Within ML-r2SCAN, V6Ni5Fe (space group Immm) is found to have a ΔEf of -0.13 eV atom⁻¹. Within ML-r2SCAN, BaHg2As2S6 (space group I4_1/a) is found to have a ΔEf of -0.61 eV atom⁻¹. LaDy14Sc (space group P4/mmm) was studied in ML-r2SCAN, where its ΔEf equals 0.07 eV atom⁻¹. Ge3Sb2O9 (space group P6_3/m) was studied in ML-r2SCAN, where its ΔEf equals -1.63 eV atom⁻¹.